Estimates, from a fitted model

Table. ML-estimated highest phonon frequency [cm⁻¹].
Sm0.4Er0.6AsO4: 899
Sc2CdAg6Ge3O13: 805
VZrS3 (vanadium zirconium sulfide): 373
HoCl3F6: 746
In0.96Al0.04As (indium aluminum arsenide): 284
Hg11Zr3Se6Cl22: 344
intermetallic BaBi2: 111
Ge0.09Ga0.91: 199
Zn2SnNdB5O12: 1280
CuGd2NiO5 (copper gadolinium nickel oxide): 664
TlCu0.9Fe1.1Se2 (thallium copper iron selenide): 245
BaLa2Se4 (barium lanthanum selenide): 198
CdB7 (cadmium boride): 1076
AgRbC2N2: 2209
Ta0.13V0.87B2 (tantalum vanadium boride): 944
intermetallic NiPbTi (F-43m): 231
CaH2AlClO3: 2709
NiAl2S4 (nickel aluminum sulfide): 517
LaSbO4: 752
Na3BeCl5 (sodium beryllium chloride): 543
Cs3In2Br9 (cesium indium bromide): 218
YbO2: 635
Fe3K9Sb2Te6S6: 342
CaIr0.26Rh0.74O3 (calcium iridium rhodium oxide): 676
Eu6TiIr6O23 (europium titanium iridium oxide): 717
Al1.92Fe0.08O3 (aluminum iron oxide): 837
Li4O (lithium oxide): 482
K2PtN2 (potassium platinum nitride): 1042
Br6HoNa3: 209
Ru3CuN2 (ruthenium copper nitride): 619
Hg3BiBr6: 217
Br11KPb2Rb2Te: 194